ML estimates for materials that may not exist:

Formula; Space group; Theory; Onset of direct absorption at 1 per μm [eV]
Na₄La₄AsP₇O₂₈; P3̄m1, no. 164; ML-r²SCAN shifted to the HSE06 gap; 5.75
IrPTe; Pmn2₁, no. 31; ML-r²SCAN shifted to the HSE06 gap; 1.82
ordered Na₀.₂₅K₀.₇₅Br; I4̄2m, no. 121; ML-r²SCAN+rVV10 shifted to the HSE06 gap; 5.37
silver tungsten barium oxide (AgWBaO₆); P3̄1c, no. 163; ML-r²SCAN shifted to the HSE06 gap; 1.61
KSn₃GeBiS₇; P1̄, no. 2; ML-r²SCAN+rVV10 shifted to the HSE06 gap; 2.13
Tl₄Ge₂Br₃Cl₃F₂; Cm, no. 8; ML-r²SCAN+rVV10 shifted to the HSE06 gap; 2.47
N₁₆H₁₃FO₂Se; P1̄, no. 2; ML-r²SCAN+rVV10 shifted to the HSE06 gap; 5.36
RhSeCl; C2/m, no. 12; ML-r²SCAN+rVV10 shifted to the HSE06 gap; 2.17
Ba3AlBiAs4O16; C2/c; ML-r²SCAN shifted to the HSE06 gap+SOC; 4.75
lithium nickel oxide (Li₄Ni₅O₁₂); C2/c, no. 15; ML-r²SCAN+U shifted to the HSE06 gap; 2.52
rubidium cesium gallium fluoride (Rb₂CsGaF₆); Fm3̄m, no. 225; ML-r²SCAN shifted to the HSE06 gap; 8.73
GdYP6H10N2O20; P-1; ML-r²SCAN+rVV10 shifted to the HSE06 gap; 7.70
scandium chromium silver oxide (ScCrAgO₅); Fddd, no. 70; ML-r²SCAN shifted to the HSE06 gap; 2.11
yttrium copper magnesium sulfide (YCuMgS₃); P2₁/m, no. 11; ML-r²SCAN shifted to the HSE06 gap; 2.38
Sn₈Se₃S₂O₃; Pm, no. 6; ML-r²SCAN+rVV10 shifted to the HSE06 gap; 1.59
potassium rhodium zinc fluoride (KRhZnF₆); P312, no. 149; ML-r²SCAN shifted to the HSE06 gap; 4.82
Ca3N2; R-3c; ML-r²SCAN shifted to the HSE06 gap; 1.95
In₂Ga₂Se₃S₂; C2/c, no. 15; ML-r²SCAN shifted to the HSE06 gap+SOC; 1.95
lithium strontium thorium chloride (Li₂SrThCl₈); Cmmm, no. 65; ML-r²SCAN+rVV10 shifted to the HSE06 gap; 6.15
SrCdAsBr; P6₃mc, no. 186; ML-r²SCAN shifted to the HSE06 gap; 1.68
Ba₂(CO₃)Cl₂; P4/mbm, no. 127; ML-r²SCAN shifted to the HSE06 gap+SOC; 6.48
PbWO4; P21/c; ML-r²SCAN shifted to the HSE06 gap; 4.23
lanthanum bismuth tungsten oxide (LaBiWO₆); Cm, no. 8; ML-r²SCAN shifted to the HSE06 gap+SOC; 3.93
CuCrO4; Cmcm; ML-r²SCAN+U shifted to the HSE06 gap; 3.04
beryllium dihydride (BeH₂); Ibam, no. 72; ML-r²SCAN shifted to the HSE06 gap; 7.24
K₄(O₂)F₂; Cmmm, no. 65; ML-r²SCAN+rVV10 shifted to the HSE06 gap; 4.91
Sr3ZrTiMnO9; P-3m1; ML-r²SCAN+U shifted to the HSE06 gap; 3.70
Y2CI2; P-3m1; ML-r²SCAN+rVV10 shifted to the HSE06 gap; 1.43
NiPtF6; R-3; ML-r²SCAN shifted to the HSE06 gap; 4.40
Rb2NpO2Br4; C2/m; ML-r²SCAN+rVV10 shifted to the HSE06 gap; 3.41
MnCr₃(PO₄)₄; Pm, no. 6; ML-r²SCAN+U shifted to the HSE06 gap; 3.00
bismuth indium vanadium sulfide (BiInV₂S₆); P2₁/m, no. 11; ML-r²SCAN+rVV10 shifted to the HSE06 gap; 1.44